# A fitted model's guesses for possibly hypothetical materials (not simulated directly)

ML-DFT-r2SCAN run on ScNi2Sn (Fm-3m) (remark: without LO-TO splitting) finished: ω_max(Γ) = 239 cm^-1